Surrogate-model predictions

| Formula | Theory | Work of separation [J m⁻²] |
|---|---|---|
| PdHg(111) (P4/mmm) deposited on Cr₅B₃(001) (I4/mcm) | estimated r2SCAN+rVV10 | 3.51 |